Task: estimate the ML-r2SCAN+rVV10 result for Pa2SbAs [R-3m].
Answer: longitudinal elastic wave velocity (vl) 4.01 km s⁻¹